Surrogate-model predictions for real and hypothetical materials (not calculations):

According to ML-r2SCAN+rVV10 with HSE06 band edges, a film of RbHoS₂(10-14) on NaBiO₃(0001) (remark: 4f levels left out) has a valence offset (film less substrate) of 2.52 eV.